ML estimates for real and hypothetical materials.

melt-quenched amorphous silicon yttrium oxide (Y/(Si+Y) = 0.2) was studied in ML-r²SCAN (remark: a learned potential made the glass), where its ΔE_f equals -3.08 eV per atom.

melt-quenched amorphous Ga–As–Te–S (7 at.% Ga, 22 at.% As, 8 at.% Te and 63 at.% S) was studied in ML-r2SCAN+D3 (remark: a learned potential made the glass), where its ΔE_f equals -0.10 eV per atom.

amorphous S49Mg34Mn17 oxide was studied in ML-r²SCAN (remark: a learned potential made the glass), where its ΔE_f equals -2.37 eV per atom.

melt-quenched amorphous Ge–As–Te–S (18 at.% Ge, 13 at.% As, 24 at.% Te and 45 at.% S) was studied in ML-r2SCAN+D3 (remark: a learned potential made the glass), where its ΔE_f equals -0.11 eV per atom.